Estimates, from a fitted model

The ML-estimated melting point of TiRbB3SN4 is close to 1557 K.